# Estimates from a network trained on simulations for possibly hypothetical materials

Fe$_{9}$Pd$_{3}$O$_{2}$ [#164] was studied in ML-r²SCAN, where its predicted band gap equals 0.00 eV.
Within ML-HSE06, on the structure from r2SCAN+U, BaMn(CO$_{3}$)$_{2}$ [#167] is found to have an electronic permittivity of 2.81.
Within ML-r2SCAN with HSE06 band edges, Cl on O's site in SrSeO3 [P21/m] (in the growth that favours it most) (remark: further charges may be stable) is found to have a formation energy with Fermi level in mid gap of 2.13 eV.
Within ML-r²SCAN, a LaAlNb$_{2}$N$_{4}$(10$\bar{1}$3) slab [#164] is found to have a surface energy of 1.50 J/m2.
The (111) surface of Fe7PtN2 [Fm-3m] was studied in ML-r²SCAN, where its work function equals 5.12 eV.
C17H18OS2 [Iba2] was studied in ML-r²SCAN (remark: without LO-TO splitting), where its top optical phonon equals 3151 cm-1.
The (150) surface of SrPbGa4O8 [Imm2] was studied in ML-r²SCAN, where its surface energy equals 1.12 J/m2.
Ru$_{3}$CPt [#63] was studied in ML-r²SCAN (remark: without LO-TO splitting), where its top optical phonon equals 596 cm-1.
Within ML-r²SCAN, Li2TiIr2In3 [Amm2] is found to have a plasma frequency of 3.44 eV.
MgB$_{26}$ [#118] was studied in ML-r²SCAN, where its shear modulus equals 211 GPa.
Within ML-r²SCAN, a Hf$_{2}$PdSe(10$\bar{1}$0) slab [#187] is found to have a surface energy of 1.15 J/m2.
Mg2Ge [Fm-3m] was studied in ML-HSE06 with spin-orbit coupling where it matters, averaged at 300 K, over all directions, where its mean hole mass in HSE06 equals 0.35 mₑ.